We used a machine-learned model to estimate what the named method would give for every value below; these are not calculations or measurements. Some random noise has been added.

Checked the surrogate DFT-r2SCAN segregation energy per atom (most stable interface position minus a position inside the semiconductor) for interstitial carbon at the interface of SiGe(110) with an overlayer of nickel monosilicide (MnP type) (remark: an idealized interface) and got about -2.1 eV.
The short answer is that the surrogate r2SCAN+rVV10 relaxed separation work for the Al3Sc(111)/PtCoO2(01-12) interface after the addition of 4.1e14 atoms/cm² of boron (remark: this method has passed no lab check, and failed one on pairs that react) is 2.9 J/m2.
What does surrogate DFT-HSE06 give for the association energy (neutral defects, positive = bound) of a nearest-neighbor Ni(i)–In(Hf) pair in m-HfO2? about 4.96 eV.
For the pairing energy for neutral pair from neutral constituents (> 0 is attractive) for Co_{i}–Ta_{i} in 2H-tungsten(IV) selenide (#194), the surrogate DFT-HSE06 value is 1.4 eV.
Next is O_{Si}-Ta_{Si} in diamond cubic Si (Fd-3m, #227), where surrogate DFT-HSE06 puts the Eb (positive = bound) for neutral defects at about 2.7 eV.
Within the surrogate DFT-HSE06 approximation, the defect-pair binding energy for antimony at a site normally held by Mo and calcium on the Te sublattice side by side in single-layer molybdenum ditelluride (remark: all defects neutral) takes the value 1.8 eV.
Going by surrogate DFT-HSE06, the pair binding energy for neutral pair from neutral constituents (energy released on pairing) for Pt on Si's site next to interstitial Mn in diamond cubic Si (Fd-3m) should be 1.70 eV.
Property: binding energy E$_b$ for neutral defects (energy cost of separating the pair); system: the complex formed by hafnium in an interstitial position and chromium in an interstitial position in CuAu-type InGaAs$_2$ (atomically ordered alloy); surrogate DFT-HSE06 value: 1.52 eV.
For a system consisting of a film of copper(111) on tantalum(V) nitride (011) with 13.4 atoms/nm² of carbon at the interface (remark: this method failed its lab check), the surrogate r2SCAN+rVV10 relaxed separation work (lower of the values for leaving the impurity on the film or on the substrate) is 1.0 J/m2.
For a film of copper(111) on strontium fluoride (110) with an amount of magnesium equivalent to 0.56 ML at the interface (remark: this method failed a lab check: a work of adhesion's change between two substrates), the surrogate r2SCAN+rVV10 work of separation (relaxed, with the impurity staying on whichever surface gives the lower energy) is 0.7 J/m2.
The full dissociation energy (cost of separating the cluster into a vacancy and individual dopants, all neutral) that surrogate DFT-HSE06 assigns to a vacancy decorated with two Sb and one As on adjacent substitutional sites in elemental silicon-I is 5.2 eV.
The predicted binding energy E<sub>b</sub> (positive means attraction) for neutral defects for a H<sub>O</sub>-Ta<sub>La</sub> pair in A-lanthanum oxide, using surrogate DFT-HSE06, is about 2.5 eV.
Checked the surrogate DFT-r2SCAN solute segregation energy (energy with the dopant at its preferred interface site less that with it in the semiconductor) for a single platinum interstitial at the interface that silicon(001) forms with lanthanum hexaboride (remark: an idealized interface) and got -2.6 eV.
